Mo₂CuSbO₈ [C2/c, #15], at T = 300 K / ML-r2SCAN meta-GGA / κ_lat without phonon-isotope scattering: 1.95 W m-1 K-1
Fe₂Nb₄Ba₉O₂₁ [Pmmm, #47] / ML-r2SCAN meta-GGA (remark: without LO-TO splitting) / top zone-centre optical mode: 783 cm^-1
rubidium hexachloroplatinate [Fm-3m, #225], H interstitial / ML-DD-RSH-CAM (remark: further charges may be stable) / (0/-1) defect level above the top of the valence band: 3.83 eV
PbO (001) with a CuPd (110) overlayer / ML-r2SCAN+rVV10 (remark: this method failed a lab check) / W_sep: 1.07 J m⁻²
amorphous Ge38Se45Sb17 / ML-r2SCAN+D3 (remark: a learned potential made the glass) / energy of formation: -0.10 eV atom⁻¹
Ti₁₀CuN₈ [P1, #1] / ML-r2SCAN meta-GGA / bulk resistivity at room temperature: 78 μΩ-cm
LiMg2AlS4 [C2/c] / ML-r2SCAN meta-GGA / ε_inf: 4.27
Na₃NiC₂S₆Cl [Fd-3, #203] / ML-r2SCAN+U and HSE06 / low-frequency dielectric constant: 6.9
InAgMg₂ [I4/mmm, #139] / ML-r2SCAN meta-GGA / B0: 56 GPa
SrS [Fm-3m], interstitial H, in the growth that favours it most / ML-r2SCAN+rVV10 with HSE06 band edges (remark: further charges may be stable) / energy of defect formation with the Fermi level at the gap centre: 1.80 eV
Fe3RhO6 [Pc] / ML-r2SCAN+U / shear modulus G: 79 GPa
Bi2LuCrO6 [P21/c] / ML-HSE06 hybrid DFT / ε_inf: 5.85